Approximate values from a learned model for materials that may not exist:

* Nb3Mo2Zr in P4/mmm, (203) surface: ML-r2SCAN meta-GGA surface energy 2.5 J/m²
* Al2Ca3Si2 in Immm: ML-r2SCAN meta-GGA resistivity at 300 K 45 μΩ cm
* SrRh2O2 in I41/amd, Sr on Rh's site: ML-r2SCAN with HSE06 band edges (remark: further charges may be stable) transition level above valence band (+1/0) 1.2 eV
* WB2 (10-12)/VN (100): ML-r2SCAN+rVV10 (remark: this method failed a lab check) work of separation 2.4 J/m²
* BeAg2SiTe4 in I-42m: ML-r2SCAN meta-GGA electronic permittivity by r2SCAN 9
* melt-quenched amorphous germanium lead aluminum oxide (Pb/(Ge+Pb+Al) = 0.22, Al/(Ge+Pb+Al) = 0.11): ML-r2SCAN+rVV10 (remark: a learned potential made the glass) formation energy -1.8 eV/atom
* Se2W(CN)8 in I4/mcm, (101) surface: an ML model of the study of adsorption in HSE06+D4 (starting from r2SCAN's structures) adsorption energy of H by HSE06+D4 -0.9 eV
* HoS (100) deposited on AlN (11-20): ML-r2SCAN+rVV10 with HSE06 band edges (remark: this method failed a lab check; 4f levels left out) electron barrier 2.0 eV